Surrogate-model predictions

According to surrogate r²SCAN+rVV10, Ag₃Sn (021)/Fe₂O₃ (101̄1) (remark: this method failed a lab check: work of separation) has a work of separation of 1.28 J/m².
According to surrogate r²SCAN+rVV10, Pm-3m TbMg(100) on Fm-3m PbTe(100) (remark: this method failed a lab check: work of separation) has a work of separation of 2.01 J/m².
At the surrogate r²SCAN+rVV10 level, bcc W (100)/FeAl₃Si₂ (100) shows a work of separation of 4.72 J/m².
According to surrogate r²SCAN+rVV10, YPt₃ (110)/Be (0001) has a work of separation of 4.44 J/m².
According to surrogate r²SCAN+rVV10, PrMg₂ (111)/1T'-MoTe₂ (001) has a work of separation of 1.57 J/m².
At the surrogate r²SCAN+rVV10 level, P63/mmc Be(0001) on Fm-3m Co2MnAl(111) shows a work of separation of 4.79 J/m².
At the surrogate r²SCAN+rVV10 level, LaBi (100)/LuIr₂ (100) shows a work of separation of 2.1 J/m².
According to surrogate r²SCAN+rVV10, Ni₂Si (100)/BaPd (010) has a work of separation of 1.81 J/m².